ML-r2SCAN meta-GGA predicts that triclinic Ba₂CrCoO₆ (P1̄) has a cohesive energy per atom with spin-orbit coupling (SOC) of 5.23 eV per atom.
ML-r2SCAN meta-GGA gives triclinic BaIn₁₄CO₂₄ (P1̄) a net spin moment of 0.000 μB per atom.